{"compound": "trigonal Cr2Li2Se5Sr", "space_group": "P3m1", "method": "ML-r2SCAN meta-GGA", "remark": "without LO-TO splitting", "highest phonon wavenumber at q = 0 (without LO–TO splitting) [cm^-1]": 366}